These calculated values have been blurred a little, so none is exact

HZO (HfZrO₄) (Pc, monoclinic), Al_Hf-Al_Hf associate, ordered arrangement of the alloy atoms by approximate HSE06 (remark: the host may rearrange around Al_Hf–Al_Hf(0)) → E_bind for (Al_Hf–Al_Hf)× from Al_Hf× + Al_Hf× (positive = bound) 1.35 eV
HfO2 (Pca21), Y on Hf's site next to Y on Hf's site by approximate HSE06 (remark: the host may rearrange around Y_Hf–Y_Hf(+1)) → charge-state transition level (+/0) referenced to the VBM 0.63 eV
cuprite copper(I) oxide, V_O-Mg_Cu associate by approximate HSE06 (remark: Mg_Cu–v_O(0) has rearranged away from the named sites) → E_bind for (Mg_Cu–V_O)× from Mg_Cu× + V_O× (positive = bound) 0.46 eV
gallium(III) nitride (GaN), P_N-Fe_Ga associate by approximate HSE06 → E_bind for Fermi level in the middle of the gap (positive = bound) -0.05 eV
aluminum nitride (AlN), Sn_Al defect by approximate HSE06 → charge-state transition level (+/−) under the CBM 0.57 eV
monoclinic gallium(III) oxide, Mg_Ga-Ca_Ga associate by approximate HSE06 → charge-state transition level (−/2−) referenced to the VBM 1.27 eV
corundum (aluminum oxide), N_O-Hf_Al associate by approximate HSE06 (remark: Hf_Al–N_O(+4) may not be converged; N_O(+4) may not be converged) → E_bind for Fermi level at the valence band maximum (positive = bound) -1.77 eV
yttrium oxyfluoride (YOF) (R3̄m, rhombohedral), diffusion of Y-site Sn via Y vacancies, rhombohedral, 2- charge state by approximate r2SCAN → migration energy in the (0 0 1) plane 3.58 eV
hexagonal lanthana (P3̄m1, trigonal), Y_La-Si_La associate by approximate HSE06 → E_bind for (Si_La–Y_La)• from Si_La• + Y_La× (positive = bound) 0.58 eV
ZnTe (F-43m), As migration by the interstitial mechanism, zinc-blende, charge -1 by approximate r2SCAN → barrier to long-range migration in three dimensions 0.31 eV
cubic boron arsenide, Hᵢ-V_B associate by approximate HSE06 → charge-state transition level (0/−) referenced to the VBM 0.36 eV
rutile germania, V_O-Si_Ge associate by approximate HSE06 → charge-state transition level (2+/0) referenced to the VBM 2.69 eV
β-Si3N4 (P63/m), Ge on Si's site next to interstitial O by approximate HSE06 (remark: the host may rearrange around Ge_Si–O_i(-2)) → charge-state transition level (0/2−) referenced to the VBM 2.34 eV
magnesia (MgO), Ge diffusing interstitially, neutral charge state by approximate r2SCAN → migration energy in the (1 1 1) plane 0.22 eV
2H-molybdenum disulphide, V_S-Ti_Mo associate by approximate HSE06 → E_bind for (Ti_Mo–V_S)× from Ti_Mo× + V_S× (positive = bound) -0.19 eV
α-calcium fluoride, Fᵢ-O_F associate by approximate HSE06 → charge-state transition level (0/−) referenced to the VBM 4.22 eV
Si2N2O (Cmc21), vacancy of O next to interstitial H by approximate HSE06 (remark: the atom fills the vacancy) → E_bind for neutral pair from neutral constituents (positive = bound) 1.49 eV
zinc-blende GaAs (F-43m), Zn on Ga's site next to a vacancy of Ga by approximate HSE06 (remark: Zn_Ga–v_Ga can rearrange into a lower defect) → charge-state transition level (3−/4−) under the CBM 0.47 eV
C-type yttria, Ge_Y-F_O associate by approximate HSE06 → E_bind for Fermi level in the middle of the gap (positive = bound) 0.22 eV
4H-silicon carbide, vanadium atom occupying a Si lattice site complexed with a Sc atom occupying a Si lattice site by approximate HSE06 → E_bind for (Sc_Si–vanadium_Si)× from Sc_Si′ + vanadium_Si• (positive = bound) 1.11 eV
tetragonal stannous oxide, Hᵢ defect by approximate HSE06 (remark: at or just beyond a band edge in HSE06) → charge-state transition level (+/−) referenced to the VBM 0.6 eV
diamond cubic Si (Fd-3m), Ge on Si's site next to N on Si's site by approximate HSE06 → charge-state transition level (+/0) referenced to the VBM 0.22 eV
zinc-blende InP (F-43m), O on P's site next to Se on P's site by approximate HSE06 (remark: the host may rearrange around O_P–Se_P(0)) → charge-state transition level (2+/0) referenced to the VBM 0.7 eV
monoclinic ZrO2 (P21/c), Cl on O's site next to Ga on Zr's site by approximate HSE06 (remark: the host may rearrange around Cl_O–Ga_Zr(+4); the host may rearrange around Cl_O(+3); the host may rearrange around Ga_Zr(+1)) → E_bind for (Cl_O–Ga_Zr)•••• from Cl_O••• + Ga_Zr• (positive = bound) 2.46 eV
germanium (Ge), Oᵢ-B_Ge associate by approximate HSE06 → E_bind for Fermi level at the conduction band minimum (positive = bound) 0.85 eV
zircon-type ZrSiO₄, V_O-La_Zr associate by approximate HSE06 → E_bind for (La_Zr–V_O)•• from La_Zr× + V_O•• (positive = bound) 0.89 eV
hafnium orthosilicate (HfSiO₄) (I4₁/amd, tetragonal), diffusion of O-site Cl via O vacancies, zircon-type, 3+ charge state by approximate HSE06 → barrier to long-range migration in three dimensions 3.32 eV
h-boron nitride (P6₃/mmc, hexagonal), O_N-Al_B associate by approximate HSE06 → E_bind for (Al_B–O_N)× from Al_B× + O_N× (positive = bound) 1.92 eV
rhombohedral LAO, V_O-V_O associate by approximate HSE06 → E_bind for (V_O–V_O)• from V_O× + V_O• (positive = bound) 0.23 eV
zinc(II) oxide (ZnO), V_Zn-Li_Zn associate by approximate HSE06 → charge-state transition level (2−/3−) referenced to the VBM 1.96 eV
low quartz (silicon dioxide), C_O-Al_Si associate by approximate HSE06 (remark: Al_Si–C_O(0) has rearranged away from the named sites) → E_bind for (Al_Si–C_O)× from Al_Si′ + C_O• (positive = bound) 1.4 eV